Estimated by a model fitted to DFT

Formula  Space group  Case  Theory  Remark  Result
MgO  Fm-3m  substitutional F on the O site next to the P-on-Mg substitution  ML-estimated HSE06  shallow levels aren't counted  depth of the +2/0 level below the CBM 1.82 eV
wurtzite GaN  -  Re at a Ga site paired with interstitial Na  ML-HSE06  shallow levels aren't counted  ε(+1/0) measured down from the conduction band edge 0.76 eV
monoclinic ZrO2  P21/c  Ga occupying one Zr site adjacent to an extra Li atom between lattice sites  ML-estimated HSE06  shallow levels aren't counted  charge transition level (+1/0) below the conduction band minimum 4.64 eV
alpha-quartz SiO2  P3221  substitutional Cu on the Si site with Re substituting for Si as its nearest neighbour  ML-estimated HSE06  shallow levels aren't counted  charge transition level (-2/-3) below the conduction band minimum 1.06 eV